Estimated by a model fitted to DFT

{"formula": "P63/mmc CuS(0001) on I4/mmm In(101)", "xc": "surrogate r²SCAN+rVV10", "work of separation [J/m²]": 1.07}
{"formula": "film of rock-salt NdTe (100) on tetragonal FeNi (001)", "xc": "surrogate r²SCAN+rVV10", "work of separation [J/m²]": 2.07}